Crystal & Functional & Remark & n-type Schottky barrier [eV] \\
\hline
PdAs$_{2}$(110) on CsAu(110) & ML-r²SCAN+rVV10 with HSE06 band edges & this method failed a lab check & 0.28 \\